AlCl4 (Fdd2)
functional: ML-r²SCAN and HSE06
band strength A of the most intense IR absorption: 318 km/mol